# Machine-learning estimates for materials that may not exist (not calculations)

[ML-r2SCAN+rVV10 with HSE06 band edges] orthorhombic Cu3Sn (100) deposited on cubic In2O3 (110) (remark: this method failed a lab check): n-type Schottky barrier height = -0.16 eV
[ML-r2SCAN+rVV10 with HSE06 band edges] cubic Cu (111) deposited on cubic Xe (111) (remark: this method failed a lab check): n-type Schottky barrier height = 3.23 eV
[ML-r2SCAN+rVV10 with HSE06 band edges] tetragonal Ir3Si (001) deposited on hexagonal ZnO (11-20) (remark: this method failed a lab check): n-type Schottky barrier height = 0.18 eV
[ML-r2SCAN+rVV10 with HSE06 band edges] hexagonal Ti2AlN (0001) deposited on trigonal Pr2O2Se (0001) (remark: this method failed a lab check; 4f levels left out): n-type Schottky barrier height = 0.40 eV
[ML-r2SCAN+rVV10 with HSE06 band edges] Pbam Ru5Si3(010) on Fm-3m PbSe(110) (remark: this method failed a lab check): n-type Schottky barrier height = -0.24 eV
[ML-r2SCAN+rVV10 with HSE06 band edges] cubic Na (110) deposited on ScBr3 (10-11) [P63/m] (remark: this method failed a lab check): n-type Schottky barrier height = 0.46 eV
[ML-r2SCAN+rVV10 with HSE06 band edges] tetragonal Sn (100) deposited on tetragonal MgH2 (110) (remark: this method failed a lab check): n-type Schottky barrier height = 1.71 eV
[ML-r2SCAN+rVV10 with HSE06 band edges] rhombohedral PdCoO2 (01-12) deposited on orthorhombic YScO3 (001) (remark: this method failed a lab check): n-type Schottky barrier height = 3.93 eV